A fitted model's guesses for materials that may not exist.

With ML-r2SCAN, we obtain for YTiP₂ [P6̄m2, hexagonal] an interband part of Im ε(ω) at a photon energy of 1.5 eV of 14.3.
With ML-r2SCAN, we obtain for ScTa₃Co₈ [P3m1, trigonal] an interband part of Im ε(ω) at a photon energy of 1.5 eV of 35.3.
Calculations on LaMo₂Pt₂ [Cm, monoclinic] with ML-r2SCAN yield an interband part of Im ε(ω) at a photon energy of 1.5 eV of 30.6.
Calculations on Co₃Ge₂ [P6̄m2, hexagonal] with ML-r2SCAN yield an interband part of Im ε(ω) at a photon energy of 1.5 eV of 25.2.
With ML-r2SCAN, we obtain for LaZn₂InTi [I4̄m2, tetragonal] an interband part of Im ε(ω) at a photon energy of 1.5 eV of 25.1.
With ML-r2SCAN, we obtain for Mg₉ZnGa₂ [P4/mmm, tetragonal] an interband part of Im ε(ω) at a photon energy of 1.5 eV of 32.4.
With ML-r2SCAN, we obtain for Ti₄Co₅Cu [P4/mmm, tetragonal] an interband part of Im ε(ω) at a photon energy of 1.5 eV of 22.1.
With ML-r2SCAN, we obtain for TiRh₂Zn [P4/mmm, tetragonal] an interband part of Im ε(ω) at a photon energy of 1.5 eV of 28.9.
Calculations on LaSc₃Al₈ [R3m, rhombohedral] with ML-r2SCAN yield an interband part of Im ε(ω) at a photon energy of 1.5 eV of 36.0.
Calculations on BaMgAu₂ [Pmn2₁, orthorhombic] with ML-r2SCAN yield an interband part of Im ε(ω) at a photon energy of 1.5 eV of 18.6.
With ML-r2SCAN, we obtain for La₂SbSi₂ [Cmmm, orthorhombic] an interband part of Im ε(ω) at a photon energy of 1.5 eV of 22.6.
With ML-r2SCAN, we obtain for Ag2Au2In [C2/c] an interband part of Im ε(ω) at a photon energy of 1.5 eV of 15.5.